ML-r2SCAN + spin-orbit coupling predicts that O42H24Mg4 (P-1) has a band gap Eg including spin-orbit coupling (r2SCAN) of 1.91 eV.
ML-r2SCAN + spin-orbit coupling gives BiSnO3 (R3) a band gap Eg including spin-orbit coupling (r2SCAN) of 1.55 eV.
ML-r2SCAN + spin-orbit coupling gives NaAgGa2Te4 (I-4) a band gap Eg including spin-orbit coupling (r2SCAN) of 1.24 eV.
ML-r2SCAN + spin-orbit coupling gives Ra2Sr14Sc7Ga9Se40 (P-1) a band gap Eg including spin-orbit coupling (r2SCAN) of 2.02 eV.
ML-r2SCAN + spin-orbit coupling gives Na3Ca3AsP2 (P-62m) a band gap Eg including spin-orbit coupling (r2SCAN) of 1.68 eV.
ML-r2SCAN + spin-orbit coupling gives AgBi5Ta4O18 (Cm) a band gap Eg including spin-orbit coupling (r2SCAN) of 2.47 eV.
ML-r2SCAN + spin-orbit coupling predicts that Ca2HfF6 (P-3m1) has a band gap Eg including spin-orbit coupling (r2SCAN) of 1.01 eV.
ML-r2SCAN + spin-orbit coupling gives C5H12SrN2O11P2 (C2/m) a band gap Eg including spin-orbit coupling (r2SCAN) of 4.56 eV.
ML-r2SCAN + spin-orbit coupling gives PbSi(AsO4)2 (P-1) a band gap Eg including spin-orbit coupling (r2SCAN) of 3.99 eV.
ML-r2SCAN + spin-orbit coupling predicts that KRb3Ni2Cl8 (C2/m) has a band gap Eg including spin-orbit coupling (r2SCAN) of 2.63 eV.
ML-r2SCAN + spin-orbit coupling gives Ba2AsCl (R-3m) a band gap Eg including spin-orbit coupling (r2SCAN) of 1.28 eV.
ML-r2SCAN + spin-orbit coupling gives Y4Cd3In4Ge3O21 (Ia-3d) a band gap Eg including spin-orbit coupling (r2SCAN) of 2.60 eV.